According to ML-r2SCAN meta-GGA, tetragonal ordered BaIn0.5Ga1.5Sn2 (space group P-4m2) has an interband contribution to ε2 at 1.25 eV of 18.0.
At the ML-r2SCAN meta-GGA level, SrMg10Ni2Pt6 (space group P4/mmm) shows an interband contribution to ε2 at 1.25 eV of 30.7.
According to ML-r2SCAN meta-GGA, monoclinic C3CrTi6 (space group C2/m) has an interband contribution to ε2 at 1.25 eV of 26.9.
According to ML-r2SCAN meta-GGA, tetragonal CuMn2Ru (space group P4/mmm) has an interband contribution to ε2 at 1.25 eV of 36.3.
At the ML-r2SCAN meta-GGA level, orthorhombic CaInPtSn (space group Amm2) shows an interband contribution to ε2 at 1.25 eV of 23.4.
At the ML-r2SCAN meta-GGA level, PdMnO4 (space group Cmmm) shows an interband contribution to ε2 at 1.25 eV of 3.72.
According to ML-r2SCAN meta-GGA, triclinic CoNb4Rh5 (space group P-1) has an interband contribution to ε2 at 1.25 eV of 46.6.
At the ML-r2SCAN meta-GGA level, CaAuIr2Si (space group I4mm) shows an interband contribution to ε2 at 1.25 eV of 23.0.
At the ML-r2SCAN meta-GGA level, orthorhombic CuSeTe (space group Pmn21) shows an interband contribution to ε2 at 1.25 eV of 8.8.
At the ML-r2SCAN meta-GGA level, orthorhombic Al3OSn (space group Cmcm) shows an interband contribution to ε2 at 1.25 eV of 35.3.
According to ML-r2SCAN meta-GGA, monoclinic ordered Hf0.25Zr0.75Ru (space group Cm) has an interband contribution to ε2 at 1.25 eV of 29.8.
According to ML-r2SCAN meta-GGA, La4RhSn8 (space group Pmm2) has an interband contribution to ε2 at 1.25 eV of 23.2.
According to ML-r2SCAN meta-GGA, hexagonal AgCu5HfPd2Pt9 (space group P63mc) has an interband contribution to ε2 at 1.25 eV of 37.2.
According to ML-r2SCAN meta-GGA, orthorhombic Au6Ca5Ga (space group Immm) has an interband contribution to ε2 at 1.25 eV of 21.9.
According to ML-r2SCAN meta-GGA, tetragonal Hf2In4Y (space group I4/mmm) has an interband contribution to ε2 at 1.25 eV of 19.9.
According to ML-r2SCAN meta-GGA, triclinic Ca12Hf6Si12WY2 (space group P1) has an interband contribution to ε2 at 1.25 eV of 17.7.
At the ML-r2SCAN meta-GGA level, monoclinic Ba2In2Mg (space group C2/m) shows an interband contribution to ε2 at 1.25 eV of 19.7.
At the ML-r2SCAN meta-GGA level, rhombohedral AsCuNb2S2 (space group R3m) shows an interband contribution to ε2 at 1.25 eV of 12.4.
At the ML-r2SCAN meta-GGA level, monoclinic C2NO3Sc6 (space group C2/m) shows an interband contribution to ε2 at 1.25 eV of 0.178.
According to ML-r2SCAN meta-GGA, Ti2MoCu2AuAl2 (space group P-4m2) has an interband contribution to ε2 at 1.25 eV of 29.3.
At the ML-r2SCAN meta-GGA level, Ca2Y (space group Immm) shows an interband contribution to ε2 at 1.25 eV of 22.1.
According to ML-r2SCAN meta-GGA, tetragonal La2Pt4W (space group P4/mmm) has an interband contribution to ε2 at 1.25 eV of 27.0.
At the ML-r2SCAN meta-GGA level, monoclinic AlNd6P2Se3 (space group C2/m) shows an interband contribution to ε2 at 1.25 eV of 11.6.
At the ML-r2SCAN meta-GGA level, ScMgPd (space group P-62m) shows an interband contribution to ε2 at 1.25 eV of 25.5.
At the ML-r2SCAN meta-GGA level, Sr4RhAg2 (space group R-3m) shows an interband contribution to ε2 at 1.25 eV of 21.6.
At the ML-r2SCAN meta-GGA level, orthorhombic Al3Au2Ba3 (space group Cmcm) shows an interband contribution to ε2 at 1.25 eV of 19.5.
At the ML-r2SCAN meta-GGA level, tetragonal Cu8Nb (space group I4/mmm) shows an interband contribution to ε2 at 1.25 eV of 35.4.
At the ML-r2SCAN meta-GGA level, monoclinic Mg5Sr5Zn2 (space group C2/m) shows an interband contribution to ε2 at 1.25 eV of 19.1.
At the ML-r2SCAN meta-GGA level, cubic CoMgPtSb (space group F-43m) shows an interband contribution to ε2 at 1.25 eV of 10.7.
At the ML-r2SCAN meta-GGA level, tetragonal Si2SnWZr (space group I-4m2) shows an interband contribution to ε2 at 1.25 eV of 24.6.
At the ML-r2SCAN meta-GGA level, tetragonal AsLa5Te4 (space group I4/mmm) shows an interband contribution to ε2 at 1.25 eV of 2.43.
At the ML-r2SCAN meta-GGA level, cubic Ag4Pd4Sr3 (space group I-43m) shows an interband contribution to ε2 at 1.25 eV of 30.5.